compound  symmetry  theory  remark  result
Mg₃Ni₂Si₂  R3̄m, No. 166  ML-r²SCAN  -  interband contribution to ε_2 at 0.75 eV 16.0
Bi(SO₄)(OH)  P2₁/c, No. 14  ML-r²SCAN  -  maximum phonon frequency 3678 cm^-1
Tb₆Co₂Si  Immm, No. 71  ML-r²SCAN  -  elastic anisotropy index Aᵁ 0.156
BaSiAl₂Se₆  P1, No. 1  ML-r²SCAN  -  refractive index (RI) 2.35
Ba4La2Fe2O11  Pmc21  ML-r²SCAN  -  maximum local magnetic moment 3.12 Bohr magnetons
strontium metaniobate  Pbcn, No. 60  ML-r²SCAN  -  largest phonon band gap 20 cm^-1
Rh₅Zn₄Si  P4/mmm, No. 123  ML-r²SCAN  -  mean sound velocity v_m 3.31 km/s
amorphous Si67Hf31B2 oxide  -  ML-r2SCAN with HSE06's shift  a learned potential made the glass; this method failed a lab check  refractive index at 633 nm 1.635